Surrogate-model predictions for materials that may not exist

ML-r2SCAN meta-GGA predicts that Ca3Cu4Zn2 in C2/m has a hyperbolic bandwidth of 0.000 eV.